Estimates for ideal, clean interfaces

compound & method & remark & work of separation [J m⁻²] \\
\hline
TiSi2(111) [Fddd] grown on GdScO3(001) & estimated r2SCAN+rVV10 & this method failed a lab check: work of separation & 1.44 \\
Aea2 Si2CN4(100) on I-42m Cu2ZnSiTe4(110) & estimated r2SCAN+rVV10 & - & 0.81 \\
AlB2-type YSi2(10-11) grown on Ru5Si3(110) & estimated r2SCAN+rVV10 & - & 3.7 \\
I-4 Ni3P(110) on Pm-3m TbMg(110) & estimated r2SCAN+rVV10 & - & 2.96 \\